| Compound | Symmetry | System | Method | Remark | Result |
|---|---|---|---|---|---|
| junction between In0.5Al0.1875Ga0.3125As and Ge on InP(001) | - | - | ML-HSE06 + spin-orbit coupling | this method failed a lab check | VBM of In0.5Al0.1875Ga0.3125As relative to Ge -0.74 eV |
| Hf4NbC4N | Cm | - | ML-r²SCAN | - | electrical resistivity at 300 K 22.2 μΩ cm |
| monolayer MoSe2 in contact with Ag(100) | - | - | ML-r²SCAN+rVV10 with HSE06 band edges | this method failed a lab check | n-type barrier height 0.53 eV |
| iridium trifluoride (IrF3) | R-3c, #167 | vanadium-for-iridium substitution | ML-r²SCAN with HSE06 band edges | further charges may be stable | trap level E_t − E_v (0/-1) 2.51 eV |
| CaTh(PO4)2 | Pnma | - | ML-r²SCAN | - | r2SCAN-BTE orientationally averaged lattice thermal conductivity at room temperature in the isotopically pure limit 2.10 W/(m·K) |
| MgV2SeO8 | P21/c, #14 | oxygen vacancy (Vac_O), in the growth that favours it most | ML-r²SCAN with HSE06 band edges | further charges may be stable | formation energy ΔE_f with the Fermi level at the center of the bandgap 1.94 eV |
| LiAsP2O7 | C2/c, #15 | - | ML-r²SCAN | - | hole effective mass 4.0 mₑ |
| lithium niobite (LiNbO2) | R3m, #160 | single O ↔ Li site swap, charge: 0 | ML-r²SCAN | - | swap energy ΔE_swap for two nearby atoms 6.93 eV |